Estimated by a model fitted to DFT

| formula | space group | system | functional | remark | result |
|---|---|---|---|---|---|
| 4H-SiC | - | O on the C site beside an I_Si substitution | ML-predicted HSE06 | shallow levels aren't counted | E(+3/+2) − E_VBM 0.87 eV |
| CuAu-I ordered InGaAs2 | P-4m2 | Mn-on-In substitution directly beside Al substituting for In, an ordered alloy | surrogate HSE06 | - | binding energy (positive if they attract) (between neutral defects) -0.03 eV |
| bulk hexagonal BN | - | interstitially diffusing Al [0] | ML-HSE06 | - | kinetic barrier to long-range diffusion 0.37 eV |
| wurtzite AlN | - | Na_Al-C_i complex | ML-predicted HSE06 | - | energy released by the reaction Na_Al(+1) + C_i(+2) → Na_Al–C_i(+3) 3.37 eV |
| baddeleyite-type HfO2 | - | Cu on Hf's site next to Te on O's site | ML-predicted HSE06 | - | complex binding energy, Cu_Hf(-3) + Te_O(0) → Cu_Hf–Te_O(-3) 1.75 eV |
| α-Al2O3 | - | O at an interstitial site adjacent to F on the O sublattice | ML-HSE06 | shallow levels aren't counted | ε(+2/+1) − E_V 0.74 eV |
| wurtzite GaN | - | nearest-neighbour configuration of an extra Co atom between lattice sites and one W atom in place of a host Ga atom | ML-estimated HSE06 | - | binding energy (positive if they attract) (Fermi level at the valence band's top) -2.53 eV |
| CdTe | F-43m | C_Cd + V_Cd complex, q = 0, zinc-blende | ML-estimated r2SCAN | - | long-range migration barrier 2.12 eV |
| InGaZnO4 | P2/m | Re on Zn's site next to S on O's site, an ordered alloy | ML-predicted HSE06 | - | neutral complex dissociation energy 0.08 eV |
| bixbyite Y2O3 | - | first-neighbour pair formed by substitutional Ge on the Y site and an interstitial K atom | surrogate HSE06 | shallow levels aren't counted | thermodynamic 0/-1 level above the valence band 4.74 eV |
| zinc-blende SiGe | F-43m | interstitial Ni beside P on the Ge site, an ordered alloy | ML-predicted HSE06 | shallow levels aren't counted | transition level for +1/0 relative to the VBM 1.02 eV |
| quartz-type GeO2 | - | interstitial H next to interstitial H | ML-estimated HSE06 | shallow levels aren't counted | +2/0 level below the conduction band minimum 2.33 eV |
| Hf0.5Zr0.5O2 in hafnia's polar orthorhombic form, with Hf and Zr in alternate (001) planes | - | nearest-neighbour configuration of C at a site normally held by Hf and Ag at a site normally held by Zr | ML-predicted HSE06 | - | charge-conserving binding energy for Ag_Zr(-1) + C_Hf(+1) → Ag_Zr–C_Hf(0) 1.36 eV |
| A-La2O3 | - | In-on-La substitution with the H_i defect as its nearest neighbour | estimated HSE06 | shallow levels aren't counted | transition level above valence band (-1/-3) 4.83 eV |
| InP | F-43m | Zr_int carrying total charge 0, zinc-blende | ML-predicted r2SCAN | - | migration barrier 1.33 eV |
| α-quartz SiO2 | - | O_i defect and Nb occupying one Si site on neighbouring sites | estimated HSE06 | shallow levels aren't counted | ε(+1/0) referenced to the valence band edge 2.18 eV |
| diamond cubic Si | - | complex of Au on the Si sublattice and N at an interstitial site at nearest-neighbour separation | estimated HSE06 | - | binding energy (attraction positive) for Au_Si(-1) + N_i(0) → Au_Si–N_i(-1) 1.41 eV |
| ZrO2 | P21/c | Al_Zr with a neighbouring V_Zr [-5], monoclinic | ML-estimated HSE06 | - | hopping barrier for long-range diffusion 2.3 eV |
| wurtzite ZnO | - | Nb_Zn substitutional defect paired with Mg at a site normally held by Zn at nearest-neighbour distance | surrogate HSE06 | shallow levels aren't counted | transition level above valence band (+2/+1) 2.01 eV |
| rhombohedral LaAlO3 | - | Mn occupying one Al site adjacent to a single Zn atom replacing Al | ML-HSE06 | shallow levels aren't counted | transition level above valence band (+3/+2) 0.2 eV |
| HfSiO4 | I41/amd | vanadium migration by the interstitial mechanism, zircon-type, charge +3 | surrogate DFT-r2SCAN | - | migration barrier 0.74 eV |
| GaP | F-43m | Ni migration by the interstitial mechanism, zinc-blende, charge +2 | ML-predicted r2SCAN | - | migration barrier 0.81 eV |
| Si3N4 | P63/m | indium migration by the interstitial mechanism, β-phase, charge +3 | ML-estimated r2SCAN | - | long-range migration barrier 0.18 eV |
| fluorite CaF2 | - | Sc_Ca-C_i pair | ML-HSE06 | - | binding energy for Sc_Ca(+1) + C_i(+2) → Sc_Ca–C_i(+3) -0.42 eV |